Sr2LaCoO5 (#51)
functional: ML-r²SCAN+U
formation energy: -2.78 eV/atom

NaBa3RuO6 (#167), 300 K
functional: ML-DFT-r2SCAN
isotopically pure lattice thermal conductivity: 4.2 W/(m K)